Neural-network predictions

MnTi2S6 [C2/m, #12] was studied in ML-r2SCAN+rVV10, where its vibrational free energy (600 K) equals -100 meV/atom. Sr9Mo4O3 [P63/mmc] was studied in ML-r²SCAN, where its vibrational free energy (600 K) equals -180 meV/atom.